Formula  Theory  Remark  Electron barrier [eV]
C2/m TaSb2(001) on F-43m InSb(110), fit 2  ML-r²SCAN+rVV10 with HSE06 band edges  this method failed a lab check  -0.09
Fdd2 Y$_3$Ge$_5$(011) on a Fm-3m CaO(100) substrate  ML-r²SCAN+rVV10 with HSE06 band edges  this method failed a lab check  2.01
P6$_3$/mmc Ti$_2$AlN(0001) on an I4/mmm Li$_2$CN$_2$(101) substrate  ML-r²SCAN+rVV10 with HSE06 band edges  this method failed a lab check  1.48
Fm-3m CoSi$_2$(111) on an I-42d CuAlSe$_2$(101) substrate  ML-r²SCAN+rVV10 with HSE06 band edges  this method failed a lab check  1.14
Fm-3m Pt(110) on an I-42m Cu$_2$CdGeTe$_4$(001) substrate  ML-r²SCAN+rVV10 with HSE06 band edges  this method failed a lab check  0.25
Pm-3m NbIr3(100) on R-3m RbTbSe2(10-14)  ML-r²SCAN+rVV10 with HSE06 band edges  this method failed a lab check; 4f levels left out  0.68
Pm-3m YPd$_3$(111) on a P-31m CaSb$_2$O$_6$(11-20) substrate  ML-r²SCAN+rVV10 with HSE06 band edges  this method failed a lab check  0.93
P2$_1$/c Co$_2$Al$_9$(101) on a P4$_2$/mbc PdSe(100) substrate  ML-r²SCAN+rVV10 with HSE06 band edges  this method failed a lab check  0.12
Pm-3m NbO(100) on a Pnma ThS$_2$(001) substrate  ML-r²SCAN+rVV10 with HSE06 band edges  this method failed a lab check  -0.01
P6$_3$/mmc Nb$_4$AlC$_3$(0001) on a F-43m ZnS(110) substrate  ML-r²SCAN+rVV10 with HSE06 band edges  this method failed a lab check  0.78
Fm-3m LaMg$_3$(100) on an Amm2 BaTiO$_3$(100) substrate  ML-r²SCAN+rVV10 with HSE06 band edges  this method failed a lab check  0.16
R32 Ni3S2(01-12) on C2/c Y2SiO5(10-1)  ML-r²SCAN+rVV10 with HSE06 band edges  this method failed a lab check  2.84
P-3m1 Ag$_2$F(10-10) on a P2$_1$/c NdS$_2$(100) substrate  ML-r²SCAN+rVV10 with HSE06 band edges  this method failed a lab check; 4f levels left out  0.34
Pm-3m VRh$_3$(110) on a Pm-3m LaAlO$_3$(110) substrate  ML-r²SCAN+rVV10 with HSE06 band edges  this method failed a lab check  1.27
Pm-3m TmMg(100) on a Cmm2 V$_2$MoO$_8$(100) substrate  ML-r²SCAN+rVV10 with HSE06 band edges  this method failed a lab check; 4f levels left out  -0.08
I-4 Ni$_3$P(101) on a P4$_2$/nmc ZrO$_2$(101) substrate  ML-r²SCAN+rVV10 with HSE06 band edges  this method failed a lab check  1.98
I41md NbAs(101) on Fm-3m MgO(100)  ML-r²SCAN+rVV10 with HSE06 band edges  this method failed a lab check  3.35
Fm-3m NiSi2(110) on P21/c As2Se3(010)  ML-r²SCAN+rVV10 with HSE06 band edges  this method failed a lab check  0.97
Cmcm TiSi$_2$(010) on a Fm-3m LaN(100) substrate  ML-r²SCAN+rVV10 with HSE06 band edges  this method failed a lab check  -0.48
Fm-3m Ag(111) on a P2$_1$/c Ag$_2$SiS$_3$(001) substrate  ML-r²SCAN+rVV10 with HSE06 band edges  this method failed a lab check  1.06
P63/mmc Cr2AlC(10-10) on Cmc21 HfGeTe4(010)  ML-r²SCAN+rVV10 with HSE06 band edges  this method failed a lab check  0.36
Pmmn Cu$_3$Sn(001) on a R-3 MgPSe$_3$(0001) substrate  ML-r²SCAN+rVV10 with HSE06 band edges  this method failed a lab check  0.92
P6$_3$/mmc Ta$_4$AlC$_3$(0001) on a Pnma SrCO$_3$(001) substrate  ML-r²SCAN+rVV10 with HSE06 band edges  this method failed a lab check  1.50
Imm2 Cu2GeTe3(010) on I-42d CuAlTe2(001)  ML-r²SCAN+rVV10 with HSE06 band edges  this method failed a lab check  1.41